Machine-learning estimates, not calculations

surrogate r2SCAN+rVV10 run on I4/m XeIF7(001) on F-43m BP(100) finished: work of separation per unit area = 1.4 J/m2